A fitted model's guesses for possibly hypothetical materials (not simulated directly).

[ML-r2SCAN+rVV10] TlSmMo₂O₈ in P4/nnc: modulus of rigidity (G) = 32.2 GPa